Surrogate-model predictions for possibly hypothetical materials (not first-principles results)

With ML-HSE06, we obtain for a (201) slab of orthorhombic boron sulfide (B₂S₃) (space group Pnma, #62) (from the bulk band edges) a VBM depth below vacuum of 6.55 eV.

With ML-r²SCAN, we obtain for Tl in an hcp Co matrix (T = 500 K) a grain boundary segregation free energy of -0.83 eV.

Calculations on rhombohedral nickel nitrate (Ni(NO₃)₂) (space group R-3, #148) with ML-HSE06 yield an ε∞ of 2.78.

Calculations on a-In₀.₆₆Si₀.₁₉Al₀.₁₅Ox with ML-r2SCAN+rVV10 (remark: a learned potential made the glass) yield a modulus of elasticity in tension of 102 GPa.